Approximate values: calculated results with some random noise added.

The approximate r2SCAN+rVV10 with HSE06 band edges number for the valence offset (film less substrate) of cubic AlP(110) on α-SrUO4(11-20) is about 2.47 eV.
Using approximate r2SCAN+rVV10 with HSE06 band edges, we find that the valence offset (film less substrate) for F-43m ScNiSb(110) on I41/amd TiO2(101) is 3.0 eV.
Turning to Ibam Ba2ZnSb2(110) on R-3m RbSmO2(10-14) (remark: 4f levels left out), the approximate r2SCAN+rVV10 with HSE06 band edges valence offset (film less substrate) amounts to 2.59 eV.
For I-4 Cu2ZnGeTe4(001) on Fd-3m ZnRh2O4(100), approximate r2SCAN+rVV10 with HSE06 band edges gives the valence offset (film less substrate) as about 1.06 eV.
Question: For rhombohedral MgAl2Se4(0001) on trigonal Pd3P2S8(0001), what is the valence offset (film less substrate) in approximate r2SCAN+rVV10 with HSE06 band edges? Answer: 1.7 eV.
In the approximate r2SCAN+rVV10 with HSE06 band edges description of Pnma Sb2Se3(100) on P-4m2 AlInP2(100) [zincblende (110)], the valence offset (film less substrate) is about -0.07 eV.
Based on approximate r2SCAN+rVV10 with HSE06 band edges, the valence offset (film less substrate) for tetragonal Sr2ZnN2(001) on trigonal ZrS2(0001) is estimated at about 1.41 eV.
Applied to Pn-3m Ag2O(110) on Pbam PbZrO3(100), approximate r2SCAN+rVV10 with HSE06 band edges gives the valence offset (film less substrate) as about 0.26 eV.
Result for ferroelectric orthorhombic HfO2(210) on olivine-type Ca2GeO4(010), approximate r2SCAN+rVV10 with HSE06 band edges level, valence offset (film less substrate): 0.17 eV.
We consider tetragonal FeGa3(001) on rock-salt MgO(100), for which the approximate r2SCAN+rVV10 with HSE06 band edges valence offset (film less substrate) is about 2.8 eV.
